Surrogate-model predictions

At the ML-predicted HSE06 level, F substituting for O adjacent to one P atom in place of a host Hf atom in m-HfO2 (remark: shallow levels aren't counted) shows an energy of the 0/-2 transition above the valence band top of 4.76 eV.

At the ML-predicted HSE06 level, a complex of tungsten at a hafnium site and a vacancy on the oxygen site in Hf0.5Zr0.5O2 in hafnia's polar orthorhombic form, with Hf and Zr in alternate (001) planes (remark: shallow levels aren't counted) shows a transition level above valence band (+2/+1) of 3.49 eV.

At the surrogate HSE06 level, a complex of a La_Zr substitution and an extra, interstitial O atom in monoclinic ZrO2 (P21/c) (remark: shallow levels aren't counted) shows a transition level for -1/-3 relative to the VBM of 2.65 eV.

At the surrogate HSE06 level, interstitial H in the first coordination shell of Pt occupying one Si site in 4H-SiC (remark: shallow levels aren't counted) shows a transition level above valence band (0/-1) of 1.95 eV.